Machine-learning estimates, not calculations

ML-HSE06 run on monoclinic HfO2, nearest-neighbor pair of a Re_Hf substitution and substitutional In on the Hf sublattice finished: pair binding energy at total charge +1 = 0.56 eV